# Neural-network predictions (not simulated directly)

Task: estimate the ML-r2SCAN+D3 result for non-crystalline Ge26As22Se41S11 (at.%) (remark: a learned potential made the glass).
Answer: ΔE_form -0.10 eV atom⁻¹

Q: What does ML-DFT-r2SCAN give for La6Ge5Rh (space group Immm)?
A: The Drude plasma energy ħΩ_p is 2.37 eV.

Task: estimate the ML model of a dielectric-dependent hybrid + SOC result for the β-Al0.75In0.25GaO3–β-Al0.75Ga1.25O3 heterointerface, strained to β-Al1.5In0.25Ga0.25O3 (010) (remark: this method failed a lab check).
Answer: valence band lineup (β-Al0.75In0.25GaO3 measured from β-Al0.75Ga1.25O3) 0.03 eV

Task: estimate the ML-DFT-PBEsol result for Pb2AlPaS6 (space group P21/c).
Answer: high-frequency dielectric constant 9.8

Task: estimate the ML-r2SCAN+rVV10 result for a pair of Al_Cu and Cu_Al antisite defects in CuAl5Te8 (copper aluminum telluride) (space group F-43m) (charge: 0).
Answer: energy cost of swapping two nearby atoms 0.27 eV

Task: estimate the ML-DFT-r2SCAN result for the (20-21) surface of Sc4In2Fe4RuAu3 (space group P63/mmc).
Answer: specific surface energy 1.46 J/m2

Task: estimate the ML-DFT-r2SCAN result for the (012) surface of CaV2O6 (space group P21/c).
Answer: Ead of H using r²SCAN -0.95 eV

Task: estimate the ML-DFT-r2SCAN result for CaTi3ZnPd4 intermetallic (space group R-3m).
Answer: enthalpy of formation -0.52 eV atom⁻¹

Q: What does ML-DFT-r2SCAN give for Sr2ScRuO6 (strontium scandium ruthenium oxide) (space group C2/m)?
A: The estimated band gap is 0.82 eV.

Q: What does ML-RPBE give for the (001) surface of Sc5Bi4Se (space group I4/mmm)?
A: The DFT-RPBE CO adsorption energy is -0.60 eV.

Task: estimate the ML-DFT-r2SCAN result for an amorphous SiO2/HfO2 stack with an oxide layer whose cations are 75% sodium and 25% thallium (remark: a learned potential made the glass; this method failed a lab check; the HfO2 is largely crystalline).
Answer: threshold-voltage change (ΔVTH) -1.525 V

Q: What does ML-r2SCAN with hybrid band edges give for a-Dy0.7Si0.3O1.8 deposited on 4H-SiC (remark: a learned potential made the glass; this method failed a lab check; 4f levels left out)?
A: The conduction band offset (barrier for electrons) is 1.08 eV.

Q: What does ML-DFT-r2SCAN give for Sn3Cu on amorphous SiO2 (remark: a learned potential made the glass)?
A: The unrelaxed work of adhesion is 0.04 J/m2.

Q: What does ML-DFT-r2SCAN give for non-crystalline (TeO2)0.69(ZnO)0.31 (remark: a learned potential made the glass)?
A: The DC dielectric constant is 18.1.

Q: What does ML-r2SCAN+rVV10 give for the La2Pd2O5(110) (P4_2/m)/Ru(0001) (P6_3/mmc) interface (remark: this method failed a lab check)?
A: The interfacial work of separation is 2.09 J/m2.

Q: What does ML-r2SCAN+U give for the (10-1) Li2TaNiMo3S6O6 surface (space group C2/c)?
A: The specific surface energy is 0.47 J/m2.

Q: What does ML-r2SCAN with HSE06 band edges give for a titanium-site vacancy (VTi) in MgGa2TiO6 (magnesium gallium titanium oxide) (space group P6_3mc) (remark: further charges may be stable)?
A: The (0/-) charge transition level above the VBM is 1.86 eV.

Task: estimate the ML-DFT-r2SCAN result for a dilute Sn solute in Rh (space group Fm-3m).
Answer: impurity solution energy relative to its pure element -0.70 eV

Q: What does ML-DFT-r2SCAN give for NbSe (niobium selenide) (space group R-3m)?
A: The enthalpy of formation is -0.74 eV atom⁻¹.

Q: What does ML-r2SCAN on a learned potential's paths give for diffusion of interstitial platinum in malanite (CuPt2S4) (path: the easiest)?
A: The migration barrier is 0.63 eV.

Q: What does ML-r2SCAN with HSE06 band edges give for a film of PtCoO2 on GaAs(001) (remark: this method failed a lab check)?
A: The n-type Schottky barrier height is 0.75 eV.

Q: What does ML-DFT-r2SCAN give for the (12-32) LiPb3SiSe4I3 surface (space group P-3)?
A: The specific surface energy is 0.14 J/m2.

Task: estimate the ML-DFT-r2SCAN result for the (102) TmAsSe surface (space group Pnma).
Answer: specific surface energy 0.72 J/m2

Task: estimate the ML-r2SCAN+rVV10 result for MgSc2Sn4PbO14 (space group P-1).
Answer: elastic shear modulus 79 GPa

Task: estimate the ML-DFT-r2SCAN result for a film of NiP3 on AlGaN2(0001).
Answer: interface energy E_int 1.54 J/m2

Task: estimate the ML-DFT-r2SCAN result for a-SiO2/(Be,Nb)Ox/a-HfO2 (interlayer with Be:Nb = 50:50 and 3.6×10¹⁴ cations cm⁻²) (remark: a learned potential made the glass; this method failed a lab check; the HfO2 is largely crystalline).
Answer: threshold-voltage change (ΔVTH) -0.029 V

Q: What does ML-r2SCAN+rVV10 with HSE06 band edges give for interstitial H in AgHg2AlTe4 (space group I-42m) (in the growth that favours it most) (remark: further charges may be stable)?
A: The formation energy with the Fermi level at midgap is 1.44 eV.

Q: What does ML-DFT-r2SCAN give for ZrWO5 (zirconium tungsten oxide) (space group C2/m) (at 300 K)?
A: The monoisotopic lattice thermal conductivity is 4.3 W m⁻¹ K⁻¹.

Q: What does ML-DFT-HSE06 give for Mg24CdZn4Ni3O32 (space group I4/mmm)?
A: The high-frequency dielectric constant is 3.36.

Task: estimate the ML-r2SCAN+rVV10 with HSE06 band edges result for the La(111)/Hf-terminated SrHfO3(101) interface.
Answer: n-type Schottky barrier height 1.21 eV

Task: estimate the ML-r2SCAN+rVV10 with HSE06 band edges result for the AgCu2PS4(010) (Pmn2_1)/TbAsO4(100) (I4_1/amd) interface (remark: 4f levels left out).
Answer: valence band lineup (AgCu2PS4 measured from TbAsO4) 3.23 eV

Task: estimate the ML-DFT-HSE06 result for ordered Cd0.5Mg0.5Te (space group Pmn2_1).
Answer: high-frequency dielectric constant 5.89